Surrogate-model predictions

With ML-estimated HSE06, we obtain for the 1NN complex of the Cl_S substitutional defect with a single Ti atom replacing W in bulk 2H-WS2 a binding energy (positive if they attract) (Cl_S(+1) + Ti_W(-1) → Cl_S–Ti_W(0)) of 1.08 eV.

With ML-predicted HSE06, we obtain for O at a N site paired with Sn in place of one B atom in cubic BN a binding energy (positive if they attract) (O_N(+1) + Sn_B(-1) → O_N–Sn_B(0)) of 3.46 eV.

With estimated HSE, we obtain for Al on Si's site next to interstitial vanadium (V, which isn't a vacancy) in Si2N2O (space group Cmc21) a complex binding energy (energy released on pairing) for Al_Si⁻¹ + vanadium_i⁰ ⇌ (Al_Si-vanadium_i)⁻¹ of 0.28 eV.

With estimated HSE06, we obtain for substitutional Ag on the Ti site immediately neighbouring I substituting for O in anatase TiO2 a binding energy for Ag_Ti(-1) + I_O(+3) → Ag_Ti–I_O(+2) of 1.52 eV.

Calculations on Al on Hf's site next to Se on O's site in monoclinic HfO2 (space group P21/c) with ML-predicted HSE06 yield a binding energy (positive if they attract) (Al_Hf(-1) + Se_O(0) → Al_Hf–Se_O(-1)) of 1.36 eV.

With estimated HSE06, we obtain for a nearest-neighbor pair of hafnium in place of one aluminum atom and iron replacing an aluminum atom in wurtzite AlN a binding energy (attraction positive) for Fe_Al(-1) + Hf_Al(-1) → Fe_Al–Hf_Al(-2) of 0.57 eV.

Calculations on the Ge_Zn substitutional defect in the first coordination shell of a single Zn vacancy in wurtzite ZnO (space group P63mc) with ML-HSE06 yield an energy released by the reaction Ge_Zn(+2) + v_Zn(0) → Ge_Zn–v_Zn(+2) of 0.81 eV.

Calculations on Ca substituting for Y in the first coordination shell of the Fe_i defect in cubic Y2O3 (space group Ia-3) with ML-predicted HSE06 yield a neutral-state association energy of 3.72 eV.

Calculations on the Nb-on-Ge substitution as a nearest neighbour of a single Na atom replacing Ge in rutile GeO2 with surrogate HSE06 yield a binding energy (positive if they attract) (between neutral defects) of 3.93 eV.

Calculations on substitutional Fe on the La site as a nearest neighbour of a vacant O site in hexagonal La2O3 with ML-HSE06 yield a binding energy (positive if they attract) (Fe_La(+1) + v_O(+2) → Fe_La–v_O(+3)) of 0.32 eV.

With estimated HSE06, we obtain for Si replacing a Sn atom paired with a Ti_Sn substitution in rutile SnO2 a fixed-charge binding energy for Si_Sn(+1) + Ti_Sn(+1) → Si_Sn–Ti_Sn(+2) of 0.24 eV.

Calculations on the 1NN complex of a vacancy on the Al sublattice with the Ag-on-Al substitution in sapphire (Al2O3) with surrogate HSE06 yield a binding energy for Ag_Al(-1) + v_Al(-2) → Ag_Al–v_Al(-3) of 0.38 eV.

With surrogate HSE06, we obtain for the nearest-neighbour configuration of one Cd atom in place of a host Zr atom and Cd at a site normally held by Zr in HfZrO4 (space group Pc) (an ordered alloy) a fixed-charge binding energy for Cd_Zr(-1) + Cd_Zr(-1) → Cd_Zr–Cd_Zr(-2) of 0.55 eV.

Calculations on Pd on Si's site next to Si on C's site in 4H-SiC with estimated HSE06 yield a binding energy associated with Pd_Si(0) + Si_C(0) → Pd_Si–Si_C(0) of 1.32 eV.

Calculations on a nearest-neighbor pair of an extra, interstitial Cr atom and a N atom occupying an O site in bixbyite In2O3 (space group Ia-3) with ML-predicted HSE06 yield a binding energy associated with N_O(+3) + Cr_i(+3) → N_O–Cr_i(+6) of -2.2 eV.

With estimated HSE06, we obtain for La substituting for Ga and As occupying one Ga site on neighbouring sites in zinc-blende GaAs (space group F-43m) a binding energy (positive if they attract) (between neutral defects) of 0.27 eV.

With estimated HSE06, we obtain for substitutional Cu on the Ga sublattice next to Mg substituting for Ga in wurtzite GaN (space group P63mc) a charge-neutral pair binding energy of 0.37 eV.

Calculations on Mo on Ga's site next to N on O's site in beta-Ga2O3 (space group C2/m) with surrogate HSE06 yield a binding energy (positive if they attract) (Fermi level at the conduction band's bottom) of 0.08 eV.

With ML-HSE06, we obtain for Mg on Zr's site next to W on Zr's site in baddeleyite (ZrO2) a binding energy (positive if they attract) (Mg_Zr(0) + W_Zr(+2) → Mg_Zr–W_Zr(+2)) of 0.32 eV.

With ML-predicted HSE06, we obtain for Zn on Ga's site next to interstitial Mn in CuAu-I ordered InGaAs2 (an ordered alloy) a binding energy for E_F pinned at the valence band's top of 0.83 eV.

With ML-predicted HSE06, we obtain for a nickel atom at an interstitial site beside selenium on the oxygen site in hafnon, HfSiO4 a binding energy when E_F lies at the valence band's top of -2.27 eV.

With estimated HSE06, we obtain for the Na_Si-Zr_Si complex in α-quartz SiO2 an association energy for Na_Si(+1) + Zr_Si(0) → Na_Si–Zr_Si(+1) of 1.21 eV.

With surrogate HSE06, we obtain for the Hf_Si-Si_i pair in diamond cubic Si a defect-pair binding energy for Hf_Si(0) + Si_i(+2) → Hf_Si–Si_i(+2) of 0.76 eV.

With estimated HSE06, we obtain for substitutional Ge on the In sublattice beside C in place of one P atom in zinc-blende InP a binding energy when E_F lies at the valence band's top of 0.47 eV.

Calculations on a complex of a Nb atom occupying a Be site and a missing O atom in wurtzite BeO (space group P63mc) with estimated HSE06 yield a fixed-charge binding energy (q = +3) of 0.29 eV.

With estimated HSE06, we obtain for Te substituting for Ge paired with Si on the Ge sublattice at nearest-neighbour distance in diamond-cubic Ge (space group Fd-3m) a binding energy (positive if they attract) (Si_Ge(0) + Te_Ge(+2) → Si_Ge–Te_Ge(+2)) of -0.08 eV.

Calculations on the 1NN complex of B at a site normally held by C with the F_i defect in C (space group Fd-3m) with surrogate HSE06 yield a binding energy (positive if they attract) (Fermi level at the valence band's top) of 0.28 eV.

With surrogate HSE06, we obtain for an Al_Zn substitution paired with P substituting for Te in sphalerite ZnTe a neutral-state association energy of 2.91 eV.

With ML-HSE06, we obtain for O substituting for Sb in the first coordination shell of one Ga atom in place of a host Sb atom in GaSb-I a complex binding energy with E_F at the valence band's top of 0.37 eV.

With ML-estimated HSE06, we obtain for C at a Mg site paired with Nb replacing a Mg atom in rock-salt MgO a binding energy (attraction positive) for C_Mg(-1) + Nb_Mg(0) → C_Mg–Nb_Mg(-1) of 2.6 eV.

With ML-HSE06, we obtain for a complex of one Co atom in an interstitial position and a single Be atom replacing Ga at nearest-neighbour separation in 3C-GaP a binding energy with the Fermi level at the valence band's top of 0.73 eV.

With surrogate HSE06, we obtain for substitutional P on the Ge site paired with the B-on-Ge substitution at nearest-neighbour distance in SiGe, ordered as zinc blende (the real alloy is random) a binding energy (positive if they attract) (B_Ge(-1) + P_Ge(+1) → B_Ge–P_Ge(0)) of 0.2 eV.